Rough figures, taken from calculations and perturbed at random

Crystal, Symmetry, System, Theory, Remark, Result
wurtzite GaN, -, nearest-neighbour pair of one Fe atom in place of a host Ga atom and Ga at an interstitial site, approximate HSE06, Fe_Ga–Ga_i(+2) has rearranged away from the named sites, binding energy (positive if they attract) (Fermi level at mid-gap) 2.96 eV
4H-SiC, -, P at a site normally held by Si with an interstitial F atom as its nearest neighbour, approximate HSE06, -, charge-neutral pair binding energy 3.33 eV
monoclinic ZrO2, -, complex of lanthanum in place of one zirconium atom and a Mg_Zr substitution, approximate HSE06, the host may rearrange around La_Zr–Mg_Zr(-1), binding energy (positive if they attract) (La_Zr(-1) + Mg_Zr(0) → La_Zr–Mg_Zr(-1)) 0.76 eV
zinc-blende GaAs, -, first-neighbour pair formed by the Ga monovacancy and the As-on-Ga substitution, approximate HSE06, As_Ga–v_Ga can rearrange into a lower defect; v_Ga can rearrange into a lower defect, binding energy (positive if they attract) (As_Ga(+1) + v_Ga(-3) → As_Ga–v_Ga(-2)) 0.87 eV
diamond, -, phosphorus on the carbon site beside an oxygen atom occupying a carbon site, approximate HSE06, -, reaction energy gain for O_C(+1) + P_C(+1) → O_C–P_C(+2) -0.03 eV
wurtzite AlN, -, complex of Ca substituting for Al and a Ca atom occupying an Al site, approximate HSE06, -, "energy lowering upon pairing, Ca_Al(+1) + Ca_Al(+1) → Ca_Al–Ca_Al(+2) 0.09 eV"
monoclinic HfO2, P21/c, complex of In substituting for Hf and a Ta_Hf substitution, approximate HSE06, -, pair binding energy (In_Hf(-1) + Ta_Hf(0) → In_Hf–Ta_Hf(-1)) -0.01 eV
α-quartz SiO2, -, empty O lattice site and the S_O substitutional defect on neighbouring sites, approximate HSE06, -, binding energy when E_F lies at mid-gap 0.66 eV